Estimates, from a fitted model

For each compound: ML-estimated volume per atom [Å³]; ML-estimated Debye temperature [K]; ML-estimated formation enthalpy [eV/atom]; ML-estimated volume modulus [GPa]; ML-estimated melting point [kelvins]
Ca2Y2Si4CTe16 | 31.3, 173, -0.58, 25.8, 1013
HfAlVC | 13.96, 502, -0.64, 166, 2311
LiK6C3BrN2 | 24.7, 221, -0.59, 20.7, 844
H5SAs2C2O6 | 11.48, 265, -0.8, 17.3, 443
SrC2O5N4Cl6 | 20.0, 183, -0.60, 10.7, 374
Li8Cr12CdH8S2 | 11.11, 458, -0.31, 70, 1140
Sr3ZrP2NO6F | 14.76, 409, -3.1, 80, 1714
ScCo11Se | 12.31, 388, -0.18, 159, 1514